Estimates, from a fitted model

# ML-estimated electron affinity [eV]; ML-estimated room-temperature thermal conductivity [W/(m K)]; ML-estimated hardness [GPa]; ML-estimated bandgap [eV]; ML-estimated shear modulus [gigapascals]
Nb2Co4O11: 4.4 4.8 12 1.5 86
Sn₀.₉₇₇₁Ge₀.₀₁₉₉Se: 4.1 1.4 0.67 0.9 18.8
H₂C₇O₆: 3.6 4.2 2.7 3.1 7.8
RbGdSe₄Si: 2.8 0.9 1.9 2.8 12.8
Al1.98Ga0.02Se3 [R-3c]: 3.8 1.8 3.6 3.2 26.2
Ba0.98Eu0.02Tl2SiSe4: 3.7 0.41 1.3 2.1 11.9
SnCu₂CaS₄: 3.8 1.6 2.5 1.9 19.3
AlC3NSeSBr5 [P21/c]: 3.3 1.0 1.2 3.0 4.95